Estimated by a model fitted to DFT

{"compound": "Fd-3m LuRh2(110) on I4/mmm TiAl3(001)", "method": "ML-predicted r²SCAN+rVV10", "work per unit area to separate the interface into two free surfaces [J/m²]": 4.36}
{"compound": "V₃B₄ (001)/tetragonal zirconia (100)", "method": "ML-predicted r²SCAN+rVV10", "remark": "this method failed a lab check: work of separation", "work per unit area to separate the interface into two free surfaces [J/m²]": 2.37}
{"compound": "Al₅C₃N (0001)/yttrium oxyfluoride (0001)", "method": "ML-predicted r²SCAN+rVV10", "work per unit area to separate the interface into two free surfaces [J/m²]": 0.51}
{"compound": "I41/amd Sn(101) on P4/mmm TiAlN2(001) [rock salt (100)]", "method": "ML-predicted r²SCAN+rVV10", "work per unit area to separate the interface into two free surfaces [J/m²]": 1.43}